ML-r2SCAN meta-GGA predicts that Mn3PdCo2 [P4/mmm] has a permittivity at 633 nm (ε1) of 3.